Estimates, from a fitted model

Table. ML-estimated formation enthalpy [eV/at.].
Zn<sub>0.91</sub>Cd<sub>0.09</sub>WO<sub>4</sub>, -2.10
GaO<sub>3</sub>, -1.22
SiPd3, -0.62
NbAl1.26Cu0.74, -0.42
P6<sub>3</sub>/mmc CaTi<sub>2</sub>, 0.05
ClMoO<sub>4</sub>Zr, -2.59
Nd<sub>3</sub>O<sub>7</sub>Os, -2.98
Be<sub>2</sub>F<sub>26</sub>Na<sub>4</sub>Rb<sub>6</sub>Ti<sub>3</sub>, -3.36